# Values estimated by a neural network for materials that may not exist (not simulated directly)

[ML-r2SCAN] cubic MgLaBaSbO6 [F-43m]: m_h* = 1.9 m_e